Estimated by a model fitted to DFT

wurtzite AlN (P63mc), nearest-neighbor pair of interstitial nitrogen and a manganese atom at an interstitial site by ML-predicted HSE06 -> binding energy (positive if they attract) (Mn_i(+2) + N_i(+1) → Mn_i–N_i(+3)) 0.45 eV
alpha-Al2O3, single Fe atom replacing Al and the I_O substitutional defect side by side by ML-HSE06 -> binding energy (positive if they attract) (Fe_Al(-1) + I_O(+1) → Fe_Al–I_O(0)) 1.21 eV
zinc-blende GaAs, nearest-neighbour configuration of Al at a site normally held by Ga and In at a site normally held by Ga by ML-HSE06 -> binding energy in the neutral charge state -0.01 eV
SiC (P63mc), interstitial Re diffusion, 4H, charge +1 by ML-estimated r2SCAN -> energy barrier for diffusion (excluding formation) 2.68 eV
HfZrO4 (Pc), substitutional Sc on the Hf sublattice next to an Y atom occupying a Zr site, an ordered alloy by ML-estimated HSE06 -> association energy for Sc_Hf(0) + Y_Zr(0) → Sc_Hf–Y_Zr(0) 0.87 eV
diamond cubic Si (Fd-3m), extra, interstitial Fe atom beside an extra, interstitial Cl atom by ML-HSE06 -> E_B (neutral) 0.7 eV
Si2N2O (Cmc21), Pd migration by the interstitial mechanism, orthorhombic, charge +2 by ML-r2SCAN -> rate-limiting migration barrier 0.59 eV
monoclinic Ga2O3, Cd substituting for Ga next to Ta substituting for Ga by ML-estimated HSE06 (remark: shallow levels aren't counted) -> ε(+1/0) above the valence band maximum 3.77 eV
h-BN (P63/mmc), Mo on B's site next to Ta on B's site by surrogate HSE06 -> complex binding energy, Mo_B(0) + Ta_B(0) → Mo_B–Ta_B(0) 1.48 eV
SiGe, ordered as zinc blende (the real alloy is random), V_Si defect in the first coordination shell of Pd at a site normally held by Ge by surrogate HSE06 (remark: shallow levels aren't counted) -> ε(-1/-2) referenced to the valence band edge 0.64 eV
wurtzite GaN, Mn on Ga's site next to interstitial Cr by ML-predicted HSE06 -> binding energy in the neutral charge state 2.68 eV
wurtzite ZnO (P63mc), P on O's site next to Zr on Zn's site by ML-HSE06 (remark: shallow levels aren't counted) -> +3/+2 level below the conduction band minimum 2.37 eV
cuprite Cu2O, Hf_Cu substitutional defect as a nearest neighbour of Ta at a site normally held by Cu by estimated HSE06 (remark: shallow levels aren't counted) -> transition level below conduction band (+2/+1) 1.15 eV
HfO2 (Pca21), Ca_Hf-Cu_i complex by ML-HSE06 -> binding energy associated with Ca_Hf(0) + Cu_i(+2) → Ca_Hf–Cu_i(+2) 0.46 eV
β-Si3N4, extra C atom between lattice sites in the first coordination shell of Sn at a site normally held by Si by surrogate HSE06 -> binding energy (positive if they attract) (Sn_Si(0) + C_i(-1) → Sn_Si–C_i(-1)) 0.63 eV
ZnTe, Fe interstitial [+1], zinc-blende by ML-predicted r2SCAN -> migration barrier 0.45 eV
diamond-cubic Ge, C_Ge-Zn_Ge pair by ML-estimated HSE06 -> binding energy for all-neutral constituents 0.4 eV
GaSb (F-43m), La atom at an interstitial site [+3], zinc-blende by ML-r2SCAN -> long-range migration barrier 1.31 eV
diamond, Mn_C-C_i pair by ML-predicted HSE06 -> binding energy (positive if they attract) (Mn_C(0) + C_i(0) → Mn_C–C_i(0)) 4.41 eV
CaF2 (Fm-3m), interstitially diffusing As carrying total charge +1, fluorite-type by ML-estimated HSE06 -> hopping barrier for long-range diffusion 1.24 eV
bixbyite In2O3 (Ia-3), nearest-neighbour configuration of Y substituting for In and the Co interstitial by ML-predicted HSE06 -> binding energy (positive if they attract) (Y_In(0) + Co_i(+3) → Y_In–Co_i(+3)) 0.11 eV
ceria (CeO2) (Fm-3m), Ti-on-Ce substitution with B substituting for Ce as its nearest neighbour by ML-predicted HSE06 -> binding energy for E_F pinned at mid-gap 0.52 eV
tungstenite (WS2) (P63/mmc), carbon in place of one sulfur atom paired with a silicon atom occupying a tungsten site by ML-predicted HSE06 (remark: shallow levels aren't counted) -> 0/-1 thermodynamic level (from VBM) 0.36 eV
InGaZnO4 (P2/m), first-neighbour pair formed by Mg occupying one In site and Na on the Zn sublattice, an ordered alloy by ML-predicted HSE06 -> binding energy (positive if they attract) (between neutral defects) 0.39 eV